TaAl3GaPt (R3m) by ML-r²SCAN => lowest plasmon energy 18.0 eV
Mg₆V₅Ga (Cmmm, no. 65) by ML-r²SCAN => lowest plasmon energy 13.9 eV
VCuGaZn (Pmmm, no. 47) by ML-r²SCAN => lowest plasmon energy 15.6 eV
Sc₃Sb₂Se (Immm, no. 71) by ML-r²SCAN => lowest plasmon energy 16.5 eV
Cu₄ZnGa₃ (Pmma, no. 51) by ML-r²SCAN => lowest plasmon energy 15.0 eV
Y₄Ga₂N (C2/m, no. 12) by ML-r²SCAN => lowest plasmon energy 13.5 eV
La₆Sb₃As₂Te (C2/m, no. 12) by ML-r²SCAN => lowest plasmon energy 0.6 eV
Cu₂Ga₃Sn (Pmm2, no. 25) by ML-r²SCAN => lowest plasmon energy 14.1 eV
Ca₂PtAg (Amm2, no. 38) by ML-r²SCAN => lowest plasmon energy 7.2 eV
LiThSn₂ (Cmcm, no. 63) by ML-r²SCAN => lowest plasmon energy 13.6 eV
Y₂ZnAu₃Al₄ (P4̄m2, no. 115) by ML-r²SCAN => lowest plasmon energy 13.7 eV
Ca4Ag (I4/mmm) by ML-r²SCAN => lowest plasmon energy 6.3 eV
Zr₆CGe₂ (Fm3̄m, no. 225) by ML-r2SCAN+rVV10 => lowest plasmon energy 17.3 eV
La₂Cu₃Al (Fmmm, no. 69) by ML-r²SCAN => lowest plasmon energy 12.0 eV
Mn2AlGa6FeB (Imm2) by ML-r²SCAN => lowest plasmon energy 16.0 eV
Dy₃Mn₃Zn₆Ag₃S₁₆ (P2/c, no. 13) by ML-r²SCAN => lowest plasmon energy 12.6 eV
Zr₂NiN₂ (I4/mmm, no. 139) by ML-r²SCAN => lowest plasmon energy 15.0 eV
YBi₆As₂Al₄ (P6/mmm, no. 191) by ML-r²SCAN => lowest plasmon energy 14.9 eV
LaHfAu₂In₂ (P6̄m2, no. 187) by ML-r²SCAN => lowest plasmon energy 12.3 eV
HfReSi (P6̄2m, no. 189) by ML-r²SCAN => lowest plasmon energy 21.7 eV
LaZrGe3 (P63/mmc) by ML-r²SCAN => lowest plasmon energy 15.2 eV
ScPt₉Zn₂ (Pnna, no. 52) by ML-r²SCAN => lowest plasmon energy 21.1 eV
ZrCuAuIn (F-43m) by ML-r²SCAN => lowest plasmon energy 13.0 eV
FeAl₁₄ (P4₂/mnm, no. 136) by ML-r²SCAN => lowest plasmon energy 16.7 eV